Values estimated by a neural network for known or invented materials.

When tetragonal La3B12N2 (I4/mmm) is calculated with ML-DFT-HSE06, the predicted electronic band gap is 0.00 eV.
We ran ML-DFT-HSE06 on AgInCl4 (P-42c) and found that its predicted electronic band gap is 3.76 eV.
When monoclinic Sr2AgCl6 (P2_1/c) is calculated with ML-DFT-HSE06, the predicted electronic band gap is 1.52 eV.
When trigonal SnB2S4 (P3m1) is calculated with ML-DFT-HSE06, the predicted electronic band gap is 1.85 eV.
We ran ML-DFT-HSE06 on CuSnGeB2O6 (Cmc21) and found that its predicted electronic band gap is 1.63 eV.
We ran ML-DFT-HSE06 on rhombohedral Ca6YFe(BO3)6 (R-3) and found that its predicted electronic band gap is 3.91 eV.
When tetragonal CsAcTe2 (P4_1) is calculated with ML-DFT-HSE06, the predicted electronic band gap is 2.47 eV.
We ran ML-DFT-HSE06 on Ag6(P3O10)(P2O7)2 (P21/m) and found that its predicted electronic band gap is 0.50 eV.